the Hg$_{0.25}$Cd$_{0.75}$Se$_{0.0625}$Te$_{0.9375}$/CdSe$_{0.3125}$Te$_{0.6875}$ heterojunction on Cd$_{0.4375}$Mg$_{0.5625}$Te(001) was studied in ML-HSE06+SOC (remark: this method failed a lab check), where its hole barrier from Hg$_{0.25}$Cd$_{0.75}$Se$_{0.0625}$Te$_{0.9375}$ into CdSe$_{0.3125}$Te$_{0.6875}$ equals 0.22 eV.
the ZnSe$_{0.875}$Te$_{0.125}$/AlAs$_{0.125}$Sb$_{0.875}$ heterojunction on GaAs(001) was studied in ML-HSE06+SOC (remark: this method failed a lab check), where its hole barrier from ZnSe$_{0.875}$Te$_{0.125}$ into AlAs$_{0.125}$Sb$_{0.875}$ equals -1.35 eV.
the In$_{0.9375}$Ga$_{0.0625}$P/Ga$_{0.625}$Al$_{0.375}$As heterojunction on GaSb(001) was studied in ML-HSE06+SOC (remark: this method failed a lab check), where its hole barrier from In$_{0.9375}$Ga$_{0.0625}$P into Ga$_{0.625}$Al$_{0.375}$As equals -0.35 eV.
Within ML-HSE06+SOC, the CdS$_{0.25}$Se$_{0.75}$/In$_{0.0625}$Al$_{0.9375}$Sb heterojunction on In$_{0.1875}$Al$_{0.8125}$Sb(001) (remark: this method failed a lab check) is found to have a hole barrier from CdS$_{0.25}$Se$_{0.75}$ into In$_{0.0625}$Al$_{0.9375}$Sb of -1.11 eV.
In0.25Ga0.75As/AlAs0.375P0.625 on GaAs(001) was studied in ML-HSE06+SOC (remark: this method failed a lab check), where its hole barrier from In$_{0.25}$Ga$_{0.75}$As into AlAs$_{0.375}$P$_{0.625}$ equals 0.87 eV.
Within ML-HSE06+SOC, the Si$_{0.78125}$Ge$_{0.21875}$/Zn$_{0.25}$Cd$_{0.1875}$Mg$_{0.5625}$Se heterojunction on Ge(110) (remark: this method failed a lab check) is found to have a hole barrier from Si$_{0.78125}$Ge$_{0.21875}$ into Zn$_{0.25}$Cd$_{0.1875}$Mg$_{0.5625}$Se of 1.39 eV.
Within ML-HSE06+SOC, the Al$_{0.5}$Ga$_{0.5}$As/Al$_{0.125}$Ga$_{0.875}$Sb heterojunction on InP(001) (remark: this method failed a lab check) is found to have a hole barrier from Al$_{0.5}$Ga$_{0.5}$As into Al$_{0.125}$Ga$_{0.875}$Sb of -0.92 eV.
Within ML-HSE06+SOC, the In$_{0.4375}$Ga$_{0.5625}$As/Zn$_{0.1875}$Cd$_{0.8125}$Se heterojunction on InP(001) (remark: this method failed a lab check) is found to have a hole barrier from In$_{0.4375}$Ga$_{0.5625}$As into Zn$_{0.1875}$Cd$_{0.8125}$Se of 0.77 eV.
the In$_{0.375}$Al$_{0.125}$Ga$_{0.5}$P/Zn$_{0.6875}$Mg$_{0.3125}$Se heterojunction on GaAs(001) was studied in ML-HSE06+SOC (remark: this method failed a lab check), where its hole barrier from In$_{0.375}$Al$_{0.125}$Ga$_{0.5}$P into Zn$_{0.6875}$Mg$_{0.3125}$Se equals 0.63 eV.
the AlAs$_{0.1875}$Sb$_{0.8125}$/AlAs$_{0.25}$Sb$_{0.75}$ heterojunction on GaAs(001) was studied in ML-HSE06+SOC (remark: this method failed a lab check), where its hole barrier from AlAs$_{0.1875}$Sb$_{0.8125}$ into AlAs$_{0.25}$Sb$_{0.75}$ equals 0.05 eV.
the In$_{0.25}$Ga$_{0.75}$As$_{0.3125}$Sb$_{0.6875}$/InP$_{0.5}$Sb$_{0.5}$ heterojunction on GaSb(110) was studied in ML-HSE06+SOC (remark: this method failed a lab check), where its hole barrier from In$_{0.25}$Ga$_{0.75}$As$_{0.3125}$Sb$_{0.6875}$ into InP$_{0.5}$Sb$_{0.5}$ equals 0.20 eV.
Within ML-HSE06+SOC, the In$_{0.1875}$Al$_{0.8125}$Sb/In$_{0.0625}$Ga$_{0.9375}$Sb heterojunction on GaSb(110) (remark: this method failed a lab check) is found to have a hole barrier from In$_{0.1875}$Al$_{0.8125}$Sb into In$_{0.0625}$Ga$_{0.9375}$Sb of -0.28 eV.
Within ML-HSE06+SOC, the In$_{0.3125}$Ga$_{0.6875}$As$_{0.75}$Sb$_{0.25}$/InAs$_{0.6875}$P$_{0.3125}$ heterojunction on InAs(001) (remark: this method failed a lab check) is found to have a hole barrier from In$_{0.3125}$Ga$_{0.6875}$As$_{0.75}$Sb$_{0.25}$ into InAs$_{0.6875}$P$_{0.3125}$ of 0.44 eV.
Within ML-HSE06+SOC, the In$_{0.625}$Ga$_{0.375}$As/MgS$_{0.25}$Se$_{0.5625}$Te$_{0.1875}$ heterojunction on InP(001) (remark: this method failed a lab check) is found to have a hole barrier from In$_{0.625}$Ga$_{0.375}$As into MgS$_{0.25}$Se$_{0.5625}$Te$_{0.1875}$ of 1.29 eV.
CdS0.4375Se0.3125Te0.25/Cd0.875Mg0.125S0.4375Se0.5625 on GaSb(110) was studied in ML-HSE06+SOC (remark: this method failed a lab check), where its hole barrier from CdS$_{0.4375}$Se$_{0.3125}$Te$_{0.25}$ into Cd$_{0.875}$Mg$_{0.125}$S$_{0.4375}$Se$_{0.5625}$ equals 0.41 eV.
Within ML-HSE06+SOC, the In$_{0.8125}$Ga$_{0.1875}$As/In$_{0.75}$Al$_{0.25}$Sb heterojunction on In$_{0.375}$Al$_{0.625}$As(001) (remark: this method failed a lab check) is found to have a hole barrier from In$_{0.8125}$Ga$_{0.1875}$As into In$_{0.75}$Al$_{0.25}$Sb of -0.93 eV.
the In$_{0.25}$Ga$_{0.75}$Sb/In$_{0.75}$Ga$_{0.25}$As heterojunction on InP(001) was studied in ML-HSE06+SOC (remark: this method failed a lab check), where its hole barrier from In$_{0.25}$Ga$_{0.75}$Sb into In$_{0.75}$Ga$_{0.25}$As equals 0.89 eV.
Within ML-HSE06+SOC, the In$_{0.125}$Ga$_{0.875}$As$_{0.125}$Sb$_{0.875}$/GaAs$_{0.3125}$Sb$_{0.6875}$ heterojunction on AlP$_{0.9375}$Sb$_{0.0625}$(001) (remark: this method failed a lab check) is found to have a hole barrier from In$_{0.125}$Ga$_{0.875}$As$_{0.125}$Sb$_{0.875}$ into GaAs$_{0.3125}$Sb$_{0.6875}$ of 0.24 eV.
the In$_{0.25}$Ga$_{0.75}$As$_{0.6875}$Sb$_{0.3125}$/MgSe$_{0.625}$Te$_{0.375}$ heterojunction on GaSb(110) was studied in ML-HSE06+SOC (remark: this method failed a lab check), where its hole barrier from In$_{0.25}$Ga$_{0.75}$As$_{0.6875}$Sb$_{0.3125}$ into MgSe$_{0.625}$Te$_{0.375}$ equals 1.54 eV.
Within ML-HSE06+SOC, Al0.625Ga0.375As0.9375P0.0625/Al0.5Ga0.5As on GaAs(001) (remark: this method failed a lab check) is found to have a hole barrier from Al$_{0.625}$Ga$_{0.375}$As$_{0.9375}$P$_{0.0625}$ into Al$_{0.5}$Ga$_{0.5}$As of -0.09 eV.
Within ML-HSE06+SOC, the In$_{0.375}$Ga$_{0.625}$As$_{0.8125}$Sb$_{0.1875}$/GaAs heterojunction on In$_{0.375}$Al$_{0.625}$As(001) (remark: this method failed a lab check) is found to have a hole barrier from In$_{0.375}$Ga$_{0.625}$As$_{0.8125}$Sb$_{0.1875}$ into GaAs of 0.16 eV.
the GaN/In$_{0.0625}$Al$_{0.9375}$N heterojunction on GaN(10$\bar{1}$0) was studied in ML-HSE06+SOC (remark: this method failed a lab check), where its hole barrier from GaN into In$_{0.0625}$Al$_{0.9375}$N equals 0.55 eV.
Within ML-HSE06+SOC, the In$_{0.6875}$Ga$_{0.3125}$As/In$_{0.3125}$Al$_{0.375}$Ga$_{0.3125}$As$_{0.3125}$Sb$_{0.6875}$ heterojunction on InP$_{0.6875}$Sb$_{0.3125}$(001) (remark: this method failed a lab check) is found to have a hole barrier from In$_{0.6875}$Ga$_{0.3125}$As into In$_{0.3125}$Al$_{0.375}$Ga$_{0.3125}$As$_{0.3125}$Sb$_{0.6875}$ of -0.24 eV.
Within ML-HSE06+SOC, the In$_{0.125}$Ga$_{0.875}$Sb/InP$_{0.4375}$Sb$_{0.5625}$ heterojunction on In$_{0.75}$Ga$_{0.25}$As(001) (remark: this method failed a lab check) is found to have a hole barrier from In$_{0.125}$Ga$_{0.875}$Sb into InP$_{0.4375}$Sb$_{0.5625}$ of 0.28 eV.